Output of a DFT surrogate for real and hypothetical materials.

ML-r2SCAN+U+rVV10 gives the nickel titanium oxide NiTi3O8 (R-3m, no. 166) (300 K) an anharmonic phonon line width in % of frequency (heat-capacity-weighted average) of 2.6.

ML-r2SCAN gives Mg25AlInO28 (Ima2) (at 300 K) a frequency ω at which the normalized cumulative κL reaches 50% of 88 cm-1.

ML-r2SCAN + SOC gives the calcium sodium scandium telluride Ca2NaScTe4 (P2/m, no. 10) a conduction-band spin-splitting coefficient α of 0.000 eV Å.

ML-r2SCAN+rVV10 gives amorphous Ta29Hf28Bi28W15 oxide (remark: a learned potential made the glass) a mean nearest-neighbour bond distance of 2.09 Å.